Surrogate-model predictions

At the surrogate r2SCAN+rVV10 level, Mo2C(010) grown on LiTl(110) shows a W_sep of 2.38 J/m².